Compound	Symmetry	Case	Method	Remark	Result
NiRhCu4 intermetallic	P4/mmm	(111) surface	ML-RPBE	-	adsorption energy of H by RPBE -0.39 eV
glassy Li–Al–P (20 at.% Li, 14 at.% Al and 66 at.% P)	-	-	ML-r²SCAN	a learned potential made the glass	static dielectric constant 12.6
copper manganese oxide CuMn2O4	P2_1/c	-	ML-r²SCAN	-	static dielectric constant 15.8
CaCu2V2O8	P21/c	-	ML-r²SCAN+U	-	shear modulus 38.9 GPa
LaZnTcIr3 intermetallic	Pmm2	(Ir_Zn + Zn_Ir) defect complex, charge: 0	ML-r²SCAN	-	energy to exchange two nearby atoms 0.46 eV
Os (0001)/YPO4 (100) interface	-	-	ML-r²SCAN+rVV10 with HSE06 band edges	-	electron barrier 3.90 eV
glassy titanium germanium silicon oxide (Ti0.53Ge0.25Si0.22O2)	-	-	ML-r²SCAN+rVV10	a learned potential made the glass	Young's modulus 77 GPa
glassy ZrAlTaOx (Zr:Al:Ta = 47:39:14)	-	-	ML-r²SCAN+rVV10	a learned potential made the glass	Young's modulus 137 GPa
NiCo3B4	Pm	-	ML-r²SCAN	-	plasma frequency 2.83 eV
interface of La0.5Y0.5Al0.5In0.5O3 with NaSbO3, coherently strained to (001)-oriented LaAlO3	-	-	an ML model of a dielectric-dependent hybrid with spin–orbit coupling	this method failed a lab check	hole barrier from the first layer into the second 0.87 eV
glassy silicon magnesium oxide (Mg/(Si+Mg) = 0.13)	-	-	ML-r²SCAN	a learned potential made the glass	formation energy -2.91 eV/atom
magnesium cobalt oxide MgCo5O12	P-1	calculated at 300 K	ML-r²SCAN+U+rVV10	-	isotopically pure lattice thermal conductivity 51 W/(m K)